# A fitted model's guesses for materials that may not exist

ML-DFT-r2SCAN run on Pt3Bi4Te2 (P31m) finished: Drude plasma energy ħΩ_p = 4.58 eV
ML-DFT-r2SCAN run on Sc2VAg (P4/mmm) finished: Drude plasma energy ħΩ_p = 2.67 eV
ML-DFT-r2SCAN run on La2Rh5Ge4 (Fmmm) finished: Drude plasma energy ħΩ_p = 3.37 eV
ML-DFT-r2SCAN run on Y9Ga2GeSe4 (P6_3mc) finished: Drude plasma energy ħΩ_p = 1.52 eV
ML-DFT-r2SCAN run on Ni2RhPd (P4/mmm) finished: Drude plasma energy ħΩ_p = 6.29 eV
ML-DFT-r2SCAN run on Mg2V4Zn3 (C2/m) finished: Drude plasma energy ħΩ_p = 2.22 eV
ML-DFT-r2SCAN run on Te2Nb9 (C2/m) finished: Drude plasma energy ħΩ_p = 2.92 eV
ML-DFT-r2SCAN run on Mg6ZnFeRh6 (Cmmm) finished: Drude plasma energy ħΩ_p = 4.27 eV